Estimates for ideal, clean interfaces

[estimated r2SCAN+rVV10] Tm(0001) covered by Nb2B3(010): work of separation = 3.53 J/m²
[estimated r2SCAN+rVV10] DyH2(111) covered by CrSb(0001): work of separation = 1.8 J/m²
[estimated r2SCAN+rVV10] P42/nmc Nb4O5(100) on P63mc BeO(11-20) (remark: this method failed a lab check: work of separation): work of separation = 1.34 J/m²
[estimated r2SCAN+rVV10] Fm-3m NdSb(100) on P4/nmm NdSF(001) (remark: this method failed a lab check: work of separation): work of separation = 0.63 J/m²
[estimated r2SCAN+rVV10] KDyS2(10-11) covered by RbN3(101): work of separation = 0.52 J/m²
[estimated r2SCAN+rVV10] tungsten carbide-structured MoC(10−11) covered by Al3Sc(111) (remark: this method has passed no lab check, and failed one on pairs that react): work of separation = 3.35 J/m²
[estimated r2SCAN+rVV10] PrOI(001) covered by ZrSiSe(001) (remark: this method failed a lab check: work of separation): work of separation = 0.22 J/m²
[estimated r2SCAN+rVV10] Li2CeP2(10-11) covered by CuMnAs(100) (remark: this method failed a lab check: work of separation): work of separation = 1.15 J/m²
[estimated r2SCAN+rVV10] PrScO3(100) covered by K2SiF6(110): work of separation = 0.75 J/m²
[estimated r2SCAN+rVV10] Fm-3m TiN(100) on Pna21 ZnCl2(010) (remark: this method failed a lab check: work of separation): work of separation = 0.69 J/m²
[estimated r2SCAN+rVV10] Fe3Al(100) covered by WC(10-10): work of separation = 6.06 J/m²
[estimated r2SCAN+rVV10] P63/mmc MoTe2(0001) on Fdd2 PtF4(010): work of separation = 0.57 J/m²
[estimated r2SCAN+rVV10] ZrC(100) covered by CoGe(110): work of separation = 2.55 J/m²
[estimated r2SCAN+rVV10] Cu2SiS3(010) covered by HfB2(10-11) (remark: this method failed a lab check: work of separation): work of separation = 1.89 J/m²
[estimated r2SCAN+rVV10] R-3m PdCoO2(01-12) on I-42d CuAlS2(101) (remark: this method failed a lab check: work of separation): work of separation = 0.86 J/m²
[estimated r2SCAN+rVV10] ScAs(100) covered by Pd4Se(110): work of separation = 2.37 J/m²
[estimated r2SCAN+rVV10] ScPO4(110) covered by NaCl(100): work of separation = 0.31 J/m²
[estimated r2SCAN+rVV10] NdPt2(110) covered by Ru2Si(100): work of separation = 3.94 J/m²
[estimated r2SCAN+rVV10] P6/mmm NbAu2(10-10) on P-3m1 SrMg2N2(0001) (remark: this method failed a lab check: work of separation): work of separation = 2.7 J/m²
[estimated r2SCAN+rVV10] WS2(0001) covered by Nb3Te(100) (remark: this method failed a lab check: work of separation): work of separation = 1.27 J/m²
[estimated r2SCAN+rVV10] Cmcm Nb2B3(010) on Pm-3n Cr3Si(100): work of separation = 5.45 J/m²
[estimated r2SCAN+rVV10] MgF2(100) covered by Ti(10-10) (remark: this method failed a lab check: work of separation): work of separation = 1.33 J/m²
[estimated r2SCAN+rVV10] Ni(111) on Li-ended LiAlO2(101) (γ-LiAlO2 structure) (remark: this method failed a lab check: a work of adhesion's change between two substrates): work of separation = 0.82 J/m²
[estimated r2SCAN+rVV10] BeSe(111)A covered by PtSe2(0001) (remark: this method failed a lab check: work of separation): work of separation = 0.49 J/m²
[estimated r2SCAN+rVV10] tugarinovite-structured MoO2(010) covered by W(110) (remark: this method has passed no lab check, and failed one on pairs that react): work of separation = 3.26 J/m²
[estimated r2SCAN+rVV10] BaSnF6(10-10) covered by MgSb2O6(001): work of separation = 0.66 J/m²
[estimated r2SCAN+rVV10] Pnma PdSi(111) on P63/mmc Ho(10-11): work of separation = 3.59 J/m²
[estimated r2SCAN+rVV10] YCu5(10-10) covered by ZrIr3(100): work of separation = 4.59 J/m²
[estimated r2SCAN+rVV10] TmIn3(100) covered by TiGa3(112): work of separation = 1.97 J/m²
[estimated r2SCAN+rVV10] CrB-structured NbB(010) covered by Ga(010) (remark: this method has passed no lab check, and failed one on pairs that react): work of separation = 3.35 J/m²
[estimated r2SCAN+rVV10] SrWO4(101) covered by SrIn2P2(0001): work of separation = 0.63 J/m²
[estimated r2SCAN+rVV10] Fm-3m Ag(110) on P3121 BeF2(10-11) (remark: this method failed a lab check: work of separation): work of separation = 0.52 J/m²